Neural-network predictions (not simulated directly)

Crystal, Symmetry, Case, Method, Remark, Result
AlAs/In0.5625Al0.4375As on In0.25Al0.75As(001), -, -, ML-HSE06 with spin–orbit coupling, this method failed a lab check, valence band offset E_v(AlAs) − E_v(In0.5625Al0.4375As) -0.3 eV
ML WSi2N4 in contact with Zn (10-10), -, -, ML-r²SCAN+rVV10 with HSE06 band edges, this method failed a lab check, electron barrier height 1.2 eV
ML PdS2 in contact with Ir (111), -, -, ML-r²SCAN+rVV10, -, unrelaxed work of adhesion 1.9 J m-2
"Te-Sb-Si-Se glass (23 at.% Sb, 14 at.% Si and 6 at.% Se, balance Te)", -, -, ML-HSE06, a learned potential made the glass, predicted E_g excluding tail states 1.5 eV
AgPtSrBa, "P4/mmm, no. 123", -, ML-r2SCAN, -, predicted band-gap energy 0.0 eV
Y2BaSi2O7F2, "P-1, no. 2", K substituting for Ba, ML-HSE06, further charges may be stable, ε(1-/0) − E_v 0.7 eV
HgCa2Br6, "P-1, no. 2", -, ML-r²SCAN+rVV10, -, heat of formation -1.7 eV per atom
hafnium zirconium lanthanum oxide glass (Hf0.43Zr0.39La0.18O1.91), -, -, ML-r²SCAN+rVV10, a learned potential made the glass, ρ 7.3 g cm⁻³
bilayer Cr3Te4, -, -, ML-r²SCAN+rVV10, this method failed a lab check, work of separation W_sep 0.39 J m-2
NbZrPSO2, "P21, no. 4", -, ML-r2SCAN, without LO-TO splitting, maximum zone-center phonon frequency (no LO-TO splitting) 638 1/cm
Ta2C contact to InP (110), -, -, ML-r2SCAN, -, energy per unit interface area 1.1 J m-2
β-Al1.25In0.5Ga0.25O3/β-Ga1.75In0.25O3 heterojunction on a (010) β-Al0.75Ga1.25O3 substrate, -, -, an ML model of a dielectric-dependent hybrid with spin–orbit coupling, this method failed a lab check, conduction band offset E_c(β-In0.25Ga1.75O3) − E_c(β-Al1.25In0.5Ga0.25O3) -0.6 eV
MgPSe3 (0001)/NaBr (100), -, -, ML-r²SCAN+rVV10 with HSE06 band edges, -, valence band offset E_v(MgPSe3) − E_v(NaBr) 0.3 eV
ML TiS3 in contact with Rh (111), -, -, ML-r²SCAN+rVV10, -, unrelaxed work of adhesion 2.4 J m-2
YOF, "P4/nmm, no. 129", vanadium substituting for Y, ML-DD-RSH-CAM, further charges may be stable, ε(1-/0) − E_v 4.8 eV
NaSrNb2O6F, Imma, -, ML-r2SCAN, -, high-frequency dielectric constant ε_∞ (r2SCAN) 4.1
β-Ga2O3/β-Al1.5Ga0.5O3 on β-Ga2O3(−201), -, -, an ML model of a dielectric-dependent hybrid with spin–orbit coupling, this method failed a lab check, valence band offset E_v(β-Ga2O3) − E_v(β-Al1.5Ga0.5O3) 0.4 eV
Ba2Cu2ThSe5, C2/m, (10-1) surface, ML-r²SCAN+rVV10, -, ionization potential 4.9 eV
WHfC2, "P4/mmm, no. 123", -, ML-PBEsol with spin–orbit coupling, -, ρ(300 K) 25 μΩ·cm
ZrNp3Na4S8, "R-3m, no. 166", (01-15) slab, ML-r2SCAN, -, surface energy γ 0.5 J m-2
CdLi2SiTe2Se2, "C2, no. 5", F substituting for Se, ML-HSE06, further charges may be stable, ε(0/1+) − E_v 1.7 eV
NiTh6C4, "Cmcm, no. 63", (021) slab, ML-r2SCAN, -, WF 2.7 eV
Rb2NaPbF6, I4/m, -, "ML-HSE06, on the structure from r²SCAN", -, optical dielectric constant ε_∞ calculated with HSE06 2.3
Li2Ni2GaTe5, P21, -, ML-r2SCAN, -, bulk modulus B_0 36 GPa